Provenance: each value below was estimated by a machine-learned model emulating the named method, and none was calculated or measured. Some random noise has been added.

For an interstitial Au atom at the buried interface of Zr₂Rh-covered Ge(111) (remark: an idealized interface), we find the surrogate r2SCAN meta-GGA dopant segregation energy to be -3.23 eV.
Checked the surrogate r2SCAN meta-GGA segregation energy (energy change on moving the dopant from inside the semiconductor to its most stable interface site) for the Fe_i defect at the interface between ScNi₂Ga and Si(111) (remark: an idealized interface) and got -2.6 eV.
Method: surrogate r2SCAN meta-GGA; property: segregation energy (dopant energy at the best interface site minus that inside the semiconductor); structure: one F atom in an interstitial position sitting between the Sb film and the Si(111) surface (remark: an idealized interface); value: -1.8 eV.
In the case of In on a host lattice site at the interface of NbS on Si(100) (remark: an idealized interface), the segregation energy (energy change on moving the dopant from inside the semiconductor to its most stable interface site) from surrogate r2SCAN meta-GGA is about -2.1 eV.
The table lists the surrogate r2SCAN meta-GGA solute segregation energy (energy with the dopant at its preferred interface site less that with it in the semiconductor) for substitutional Zn on the Si site where PtGe₂ meets Si(110) (remark: an idealized interface) as -1.7 eV.
The segregation energy (energy change on moving the dopant from inside the semiconductor to its most stable interface site) obtained with surrogate r2SCAN meta-GGA for an interstitial Fe atom placed at the La-on-SiGe(100) interface (remark: an idealized interface) is -2.8 eV.
The solute segregation energy (energy with the dopant at its preferred interface site less that with it in the semiconductor) that surrogate r2SCAN meta-GGA assigns to P substituting for Si at the junction of Rh₂Ge and Si(100) (remark: an idealized interface) is -1.5 eV.
Property: segregation energy (final minus initial energy as the dopant leaves the semiconductor interior for the best interface site); system: Ni at an interstitial site placed at the YH₂ (relaxed from COD 9009050)-on-Si(100) interface (remark: an idealized interface); surrogate r2SCAN meta-GGA value: about -1.11 eV.
If you need the interfacial dopant segregation energy for amorphous Sn₀.₆Zn₀.₄O₁.₆ on Si(100) with the Be-on-Si substitution at the interface (remark: an idealized interface; a learned potential made the glass), surrogate r2SCAN meta-GGA gives -1.10 eV.
With the surrogate r2SCAN meta-GGA functional, the segregation energy (minimum dopant energy over interface sites minus its energy within the semiconductor) for Ag at an interstitial site where TaB₂ meets SiGe(110) (remark: an idealized interface) works out to about -1.77 eV.
The surrogate r2SCAN meta-GGA result for the segregation energy (minimum dopant energy over interface sites minus its energy within the semiconductor) of a single Sb atom replacing Si sitting between the Fe₃Si film and the Si(111) surface (remark: an idealized interface) is -0.9 eV.
